A fitted model's guesses for real and hypothetical materials (not simulated directly).

| Formula | Space group | Theory | Bulk modulus B_0 [GPa] |
|---|---|---|---|
| Rb2TaTlTe4 | P3 | ML-DFT-r2SCAN | 10.4 |
| RuAs (ruthenium arsenide) | P-3m1, No. 164 | ML-DFT-r2SCAN | 153 |
| BaBeGe | P63/mmc, No. 194 | ML-DFT-PBEsol | 49.0 |
| Ba7SrMn6O20 | Cm, No. 8 | ML-DFT-r2SCAN | 103 |
| Sn5Ge2S3 | C2/m, No. 12 | ML-DFT-r2SCAN | 48.1 |
| Zr2Ta3Ge3 | P63mc | ML-DFT-r2SCAN | 172 |
| Y5In | Cm, No. 8 | ML-DFT-r2SCAN | 45.1 |
| Sr8Sn7SbIr4 | P63/mmc, No. 194 | ML-DFT-r2SCAN | 55 |
| Ho3BiS6 | Ia-3, No. 206 | ML-DFT-r2SCAN | 70 |
| Zr12TiAl3 | P4/mmm | ML-DFT-r2SCAN | 99 |
| Ba2In6Sn3 | P-62m, No. 189 | ML-DFT-r2SCAN | 37.5 |
| TcFe2B | C2/m, No. 12 | ML-DFT-r2SCAN | 224 |
| Rh3Ta | Fm-3m | ML-DFT-r2SCAN | 281 |
| Mg4CuO5 | Ama2, No. 40 | ML-r2SCAN+U | 159 |
| Gd3Mg4Ge4 | Immm, No. 71 | ML-DFT-r2SCAN | 68 |
| RuV63N64 | Fm-3m | ML-DFT-r2SCAN | 316 |
| RbAl6Si2F27 | R32, No. 155 | ML-r2SCAN+D4 | 39.9 |
| In2HfSe5 | P-3m1, No. 164 | ML-r2SCAN+rVV10 | 32.9 |
| MgRh3Zn | Pm-3m, No. 221 | ML-r2SCAN+rVV10 | 182 |
| PdIr2S4 | P21/c, No. 14 | ML-r2SCAN+rVV10 | 152 |
| Na5Ce3Nb3Te20 | P4/mcc, No. 124 | ML-r2SCAN+rVV10 | 36.3 |
| Ca3Zn9In4N10 | R-3m, No. 166 | ML-DFT-r2SCAN | 118 |
| Y3Co5BC3 | Amm2, No. 38 | ML-DFT-r2SCAN | 155 |
| DyRu2SiC | Cmcm, No. 63 | ML-DFT-r2SCAN | 199 |